Approximate values from a learned model for known or invented materials

## KSi8As3 (P21/m)
ML-r2SCAN+rVV10 results
mean lattice thermal conductivity with one isotope of each element at 300 K by the Boltzmann equation in r2SCAN: 5.1 W/(m K)

## a-Ti0.7Hf0.3Se2/Ge stack
ML-r2SCAN with hybrid band edges results
remark: a learned potential made the glass; this method failed a lab check
electron barrier: 1.23 eV

## RuP2(101)/SiS2(010)
ML-r2SCAN+rVV10 with HSE06 band edges results
valence offset (film less substrate): 1.98 eV

## melt-quenched amorphous GeTeS (atomic ratio Ge:Te:S = 17:64:19)
ML-r2SCAN+D3 results
remark: a learned potential made the glass
formation energy: 0.00 eV/atom

## BiVO4 (I41/amd), (118) surface, from the bulk band edges
ML-HSE06 results
ionization energy: 7.97 eV

## a-Al2Hf2O7/GaAs stack
ML-r2SCAN with hybrid band edges results
remark: a learned potential made the glass; this method failed a lab check
electron barrier: 2.30 eV

## monoclinic Ag2TiGeSe4 (Pc), (010)-oriented surface
ML-r2SCAN results
ionization energy: 5.58 eV

## tetragonal NaCuTe (P4/nmm), sodium monovacancy (V_Na)
ML-r2SCAN+rVV10 with HSE06 band edges results
remark: further charges may be stable
transition level above valence band (0/-1): 0.04 eV

## Zn(10-10)/1L PbI2 junction
ML-r2SCAN+rVV10 with HSE06 band edges results
remark: this method failed a lab check
electron barrier: 0.01 eV

## triclinic Co3Fe4(VO4)6 (P-1)
ML-HSE06 results
electronic permittivity: 4.70

## cubic Zn6CF16 (I-43m)
ML-r2SCAN and HSE06 results
static dielectric constant: 6.22

## Be2Ga5Si2BSb10 (I-4)
ML-r2SCAN results
bulk modulus: 60 GPa